Neural-network predictions for real and hypothetical materials (not calculations)

With ML-HSE06 with spin–orbit coupling, we obtain for the In$_{0.625}$Ga$_{0.375}$As–In$_{0.5625}$Al$_{0.4375}$As$_{0.875}$Sb$_{0.125}$ heterointerface (substrate: GaSb(110)) an estimated band gap of the first layer of 0.211 eV.